Rough figures, taken from calculations and perturbed at random.

Density functional theory with approximate r2SCAN puts the activation energy of diffusion for Au migration by the vacancy mechanism in Ta (Im-3m, bcc, on Ta's site, paired with a vacancy of Ta) at 4.3 eV.
For the work of separation for P43212 Cu2S(101) on I4/mmm Sr2ZnN2(001), the approximate r2SCAN+rVV10 value is 1.4 J/m².
Here the segregation energy (from the interior of In0.5Ga0.5As) for silicon incorporated on aluminum, gallium or indium sites at the interface between In0.5Al0.5As and the In0.5Ga0.5As(001) substrate (at a coverage of 0.72 × 10¹⁴ atoms cm⁻²) is given by approximate r2SCAN as 0.1 eV.
When the (Mg_C + O_C) complex in cubic diamond (carbon) is treated with approximate HSE06, the transition level above valence band (+1/0) is about 2.14 eV.
In approximate r2SCAN+rVV10 with HSE06 band edges, the hole barrier from the lower sheet into the upper associated with 1L-MoSeTe/1L-W0.5Mo0.5Se2 (remark: this method failed a lab check: barrier for holes) is 0.3 eV.
Estimated free energy of segregation to grain boundaries for Sn-doped W at 550 K (approximate r2SCAN): about -1.35 eV.
As for O vacancy in rutile GeO2 (P42/mnm), the metastable transition level above valence band (+2/+1) with approximate r2SCAN comes out at about 1.5 eV.
At the approximate r2SCAN+rVV10 with HSE06 band edges level, the hole barrier from the lower sheet into the upper for 1L-PdS2/1L-MoSeS (remark: this method failed a lab check: barrier for holes) is 0.1 eV.
Question: For the (Zn_Al + Vac_O) complex in alpha-alumina (R-3c, #167), what is the binding energy (positive if they attract) (Zn_Al(-1) + v_O(+1) → Zn_Al–v_O(0)) in approximate HSE06? Answer: about 1.36 eV.
With the approximate r2SCAN+rVV10 with HSE06 band edges functional, the electron barrier from the lower sheet into the upper for HfSe2 on HfSeS works out to about 0.25 eV.
Based on approximate HSE06, the metastable transition level below conduction band (+1/0) for P on N's site next to interstitial F in wurtzite GaN (P63mc) is estimated at 0.92 eV.
This section concerns a Σ19(331) grain boundary in Cu (structure 2) with O at interstitial site 2, whose segregation energy per defect in approximate r2SCAN is -0.56 eV.
Within approximate r2SCAN, the migration barrier (within the (0 0 1) plane) for Zn interstitial migration in beryllium oxide (P6_3mc, #186, wurtzite, q=0) comes to 1.17 eV.
